FeAg5 (P6322, No. 182), Ag–Fe antisite pair, charge: 0 by ML-r2SCAN -> energy cost of swapping two nearby atoms -0.13 eV
LiCu3S2 (Ibam, No. 72), Cu–Li antisite pair, charge: 0 by ML-r2SCAN -> energy cost of swapping two nearby atoms 0.41 eV
Rh2ZrSb (P-3m1, No. 164), Rh–Sb antisite pair, charge: 0 by ML-r2SCAN -> energy cost of swapping two nearby atoms 2.48 eV
GaGe3N5 (P21), Ga and Ge on each other's sites, charge: 0 by ML-r2SCAN -> energy cost of swapping two nearby atoms 0.26 eV
IrGe (Pnma, No. 62), Ir–Ge antisite pair, charge: 0 by ML-r2SCAN -> energy cost of swapping two nearby atoms 2.47 eV
LaPS (Pnma), P and S on each other's sites, charge: 0 by ML-r2SCAN -> energy cost of swapping two nearby atoms 2.42 eV
VGe2 (P6222, No. 180), Ge–V antisite pair, charge: 0 by ML-r2SCAN -> energy cost of swapping two nearby atoms 3.39 eV
CsKPbTiO4 (R3, No. 146), K–Pb antisite pair, charge: 0 by ML-r2SCAN -> energy cost of swapping two nearby atoms 0.59 eV
ScMn (Cmcm, No. 63), Mn–Sc antisite pair, charge: 0 by ML-r2SCAN -> energy cost of swapping two nearby atoms 1.40 eV
Au3Ni2Si3 (Cmcm, No. 63), Ni–Si antisite pair, charge: 0 by ML-r2SCAN -> energy cost of swapping two nearby atoms 1.27 eV
SrCa2Ni3 (C2/m, No. 12), Sr–Ni antisite pair, charge: 0 by ML-r2SCAN -> energy cost of swapping two nearby atoms 2.55 eV
ordered Hg0.5Cd0.5Se (Pmn21, No. 31), Cd–Hg antisite pair, charge: 0 by ML-r2SCAN+rVV10 -> energy cost of swapping two nearby atoms 0.01 eV
Ga6Ge5 (R-3c, No. 167), Ga–Ge antisite pair, charge: 0 by ML-r2SCAN -> energy cost of swapping two nearby atoms 0.35 eV
Ti5Nb (Pmmm, No. 47), Ti–Nb antisite pair, charge: 0 by ML-r2SCAN -> energy cost of swapping two nearby atoms -0.08 eV
La3B2N5 (P21/c), La and B on each other's sites, charge: 0 by ML-r2SCAN -> energy cost of swapping two nearby atoms 5.22 eV
TlV7Ni27O40 (P-1, No. 2), Tl–V antisite pair, charge: 0 by ML-r2SCAN -> energy cost of swapping two nearby atoms 3.37 eV
ordered InSb0.75As0.25 (P-43m, No. 215), As–Sb antisite pair, charge: 0 by ML-r2SCAN+rVV10 -> energy cost of swapping two nearby atoms -0.13 eV
Pd2MgIn (Fm-3m), In and Mg on each other's sites, charge: 0 by ML-r2SCAN -> energy cost of swapping two nearby atoms 0.50 eV
ZnSi64 (P-43m), Zn and Si on each other's sites, charge: 0 by ML-r2SCAN -> energy cost of swapping two nearby atoms 0.54 eV
As2O (P-3m1), As and O on each other's sites, charge: 0 by ML-r2SCAN+rVV10 -> energy cost of swapping two nearby atoms 2.37 eV
Al2SnO5 (P-3m1, No. 164), Sn–Al antisite pair, charge: 0 by ML-r2SCAN -> energy cost of swapping two nearby atoms 0.80 eV
Cu3P (Cmcm, No. 63), P–Cu antisite pair, charge: 0 by ML-r2SCAN+rVV10 -> energy cost of swapping two nearby atoms 2.20 eV
NiMn (Pnma, No. 62), Ni–Mn antisite pair, charge: 0 by ML-r2SCAN -> energy cost of swapping two nearby atoms 0.50 eV
Pd2Cu5Al (Pbam), Pd and Al on each other's sites, charge: 0 by ML-r2SCAN -> energy cost of swapping two nearby atoms 1.13 eV
YScCuAl (F-43m), Y and Cu on each other's sites, charge: 0 by ML-r2SCAN -> energy cost of swapping two nearby atoms 1.94 eV
BaLuYTiO6 (Pc, No. 7), Lu–Ba antisite pair, charge: 0 by ML-r2SCAN -> energy cost of swapping two nearby atoms 1.89 eV
HfTaMo (Imma, No. 74), Mo–Hf antisite pair, charge: 0 by ML-r2SCAN -> energy cost of swapping two nearby atoms 1.72 eV
Zr6SiB11 (P-62m, No. 189), Si–Zr antisite pair, charge: 0 by ML-r2SCAN -> energy cost of swapping two nearby atoms 5.16 eV
Ba3Ca2Si2N6 (C2/c), Ba and Ca on each other's sites, charge: 0 by ML-r2SCAN -> energy cost of swapping two nearby atoms 1.05 eV
Pt3MgSi4 (P21/m), Pt and Mg on each other's sites, charge: 0 by ML-r2SCAN -> energy cost of swapping two nearby atoms 1.77 eV
BaCu3Zr4O12 (Im-3, No. 204), Cu–Zr antisite pair, charge: 0 by ML-r2SCAN -> energy cost of swapping two nearby atoms 1.89 eV
Ag2ZrSeS2 (P21, No. 4), Ag–Zr antisite pair, charge: 0 by ML-r2SCAN -> energy cost of swapping two nearby atoms 1.65 eV